Crystal  Space group  Functional  Remark  Result
BaZnOSe  No. 156  ML-r2SCANh  -  optical permittivity ε_opt 4.7
Ac3Te2Se2(100)  No. 199  ML-RPBE  -  DFT (RPBE) adsorption energy for O* -2.4 eV
PdPt2P6  No. 58  ML-hybrid DFT (HSE06)  -  predicted bandgap energy 0.4 eV
Cs6BiSb3Br18  No. 2  ML-r2SCAN and r2SCAN+rVV10  -  εs 11
SiO2(001) (α-cristobalite structure)–Al3Sc(111) interface  -  ML-r2SCAN+rVV10 with HSE06 band edges  -  n-type barrier height 2.7 eV
amorphous As17Se56P27  -  ML-r2SCAN with HSE06's shift  a learned potential made the glass; this method failed a lab check  predicted Eg (Tauc) 1.6 eV
Cs2SiH6  No. 225  ML-DFT (r2SCAN)  -  r2SCAN-BTE orientationally averaged lattice thermal conductivity at room temperature in the isotopically pure limit 2.8 W/m-K
Ca3Ho2O7  No. 139  ML-r2SCAN+U  4f levels left out  predicted bandgap energy 0.0 eV
Cr on AlGaN2(10-10)  -  ML-r2SCAN with HSE06 band edges  this method failed a lab check  n-type barrier height 1.7 eV
V2B3/InAlP2(110)  -  ML-r2SCAN with HSE06 band edges  this method failed a lab check  n-type barrier height 1.0 eV
Sc3RuC4/InGaP2(110)  -  ML-r2SCAN with HSE06 band edges  this method failed a lab check  n-type barrier height 0.7 eV
Zr2Au3Ga  No. 69  ML-DFT (r2SCAN)  -  E_f -0.6 eV atom⁻¹